Estimates, from a fitted model

# ML-estimated band gap [electron volts]
Na$_{0.94}$Rb$_{0.06}$GaTi$_{2}$O$_{6}$ is 3.6
Be$_{2}$HoSm$_{5}$O$_{11}$ (Pna2$_{1}$, #33) is 5.4
TiBr0.99Cl0.01O is 2.0
Sr$_{0.2}$Eu$_{0.8}$CdGeSe$_{4}$ is 2.2
YLiS$_{2}$ (R-3m, #166) is 3.6
AgEuO$_{2}$ is 2.8
SrZnTe$_{0.8}$S$_{0.2}$O is 2.3
HV$_{2}$BiO$_{6}$ is 1.6
NbFe3O7 is 1.9
Rb$_{1.56}$Ni$_{0.53}$Ti$_{7.47}$O$_{16}$ is 2.6
Ni$_{2}$CoFeNbO$_{7}$ is 1.8
CuGaIn$_{2}$Nd$_{3}$Se$_{10}$ is 1.6
AlSmS$_{3}$ (Pna2$_{1}$, #33) is 2.8
O$_{3}$Te$_{2}$P (I4$_{1}$32, #214) is 2.9
Ia-3 Ce0.21Sm0.79O1.8 is 3.1
Ho$_{3}$In$_{0.1}$Al$_{0.4}$SiS$_{7}$ is 2.6